Calculated results with some random noise added

* 3C-SiC, first-neighbour pair formed by the H interstitial and P substituting for Si: approximate HSE06 pair binding energy at total charge +2 0 eV
* HfZrO4 (Pc), one Ti atom in place of a host Hf atom paired with a single Sr atom replacing Hf at nearest-neighbour distance, an ordered alloy: approximate HSE06 pair binding energy (Sr_Hf(-2) + Ti_Hf(-2) → Sr_Hf–Ti_Hf(-4)) -0.55 eV
* silicon, complex of Ge occupying one Si site and the Sb_Si substitutional defect at nearest-neighbour separation: approximate HSE06 complex binding energy with E_F at the conduction band's bottom -0.11 eV
* monoclinic HfO2, 1NN complex of one Sn atom in place of a host Hf atom with the Lu-on-Hf substitution: approximate HSE06 binding energy at E_F = mid-gap -0.17 eV
* wurtzite GaN, complex of interstitial H and In on the Ga sublattice at nearest-neighbour separation: approximate HSE06 association energy for In_Ga(0) + H_i(-1) → In_Ga–H_i(-1) 0.14 eV